ML estimates for real and hypothetical materials (not calculations):

According to ML-r2SCAN meta-GGA, the (100) surface of EuAl2 (Fd-3m) has an E_vac − EF of 3.07 eV.